At the ML-r²SCAN level, Ba2Si2Ge3O12 in I41/acd shows an isotope-pure κ_ph at T = 300 K, averaged over directions (BTE, r2SCAN) of 5 W/m-K.
According to ML-r2SCAN+rVV10, HfO2(111) [Fm-3m] grown on CdSnAs2(100) [I-42d] (remark: this method failed a lab check) has an interfacial work of separation of 0.4 J m-2.
At the ML-r2SCAN with HSE06's shift level, amorphous Si86Y14 oxynitride with 34% N (remark: a learned potential made the glass; this method failed a lab check) shows a predicted Tauc gap of 5.1 eV.
At the ML-r²SCAN level, rhombohedral BaPRb12S25Y13 in R3 shows an E_form of -2.1 eV/atom.
According to ML-r²SCAN, AuZn in contact with InAlAs2(001) has an interfacial energy per unit area (γ_int) of 0.6 J m-2.
According to ML-DD-RSH-CAM with spin-orbit coupling, tetragonal AlGa2RbSe4 in I-42m has a predicted E_gap of 2.3 eV.
According to ML-r²SCAN, orthorhombic B8Fe5Hf2Ti2 in Immm has a free-carrier plasma frequency of 2.7 eV.
At the ML-r2SCAN+rVV10 with HSE06 band edges level, the W2C(101) [Pbcn]/4H SiC(0001)A interface (remark: this method failed a lab check) shows a Schottky barrier to the conduction band of 1.6 eV.
According to ML-r2SCAN+rVV10, amorphous TeO2-Nb2O5 (molar ratio 72.6:27.4) (remark: a learned potential made the glass) has a density of 5.1 g/cm3.
According to ML-r2SCAN+rVV10, RbO(011) [Immm] grown on MgBr2(0001) [P-3m1] (remark: this method failed a lab check) has an interfacial work of separation of 0.1 J m-2.
At the ML-r2SCAN+U and PBEsol+U level, orthorhombic Bi2Er4O9 in Pbam shows a static relative permittivity of 15.
At the ML-r2SCAN with HSE06 band edges level, F on O's site in PdO2 in P42/mnm (remark: further charges may be stable) shows an ε(+/0) − E_v of 1.1 eV.
According to ML-r2SCAN+U, MgAs2S4 in P42/mbc has a m_h* of 1.1 mₑ.
At the ML-DD-RSH-CAM level, Mg at the Al position (Mg_{Al}) in trigonal Al4CdO7 in P-3 (remark: further charges may be stable) shows an ε(0/-) − E_v of 2.7 eV.
At the ML-r²SCAN level, AgW on amorphous ZrO2 (remark: a learned potential made the glass; this method failed a lab check) shows a Φ_m,eff of 3.9 eV.
At the ML-r2SCAN+rVV10 level, monoclinic K2Al2C12O12·2H2O in P21/c shows a G-modulus of 16 GPa.
According to ML-r²SCAN, tetragonal PtTi2 in I4/mcm has an electrical resistivity at 300 K of 96 μΩ·cm.
At the ML-r2SCAN+rVV10 level, CsLaS2 in R-3m shows a m_h* of 1.5 mₑ.
According to ML-r2SCAN+rVV10, C8F8I2 in P21/c has a m_h* of 4 mₑ.
At the ML-r²SCAN level, Ti4Ir5Zn in P4/mmm shows a free-carrier plasma frequency of 4.6 eV.
According to ML-r²SCAN, tetragonal BaInRhSe2 in P4/nmm has an incompressibility of 61 GPa.
At the ML-r2SCAN with HSE06 band edges level, Hf at the Ga position (Hf_{Ga}) in monoclinic Ga2S3 in Cc (remark: further charges may be stable) shows an ε(0/-) − E_v of 2.6 eV.
At the ML-r2SCAN+rVV10 with HSE06 band edges level, Immm Ti3B4(001) on Fm-3m CdO(100) (remark: this method failed a lab check) shows a Schottky barrier to the conduction band of -1.1 eV.
According to ML-r2SCAN on a learned potential's paths, O migration by the vacancy mechanism in Cu6HfO8 in C2/m (charge: -2, path: the easiest) has a diffusion energy barrier of 0.9 eV.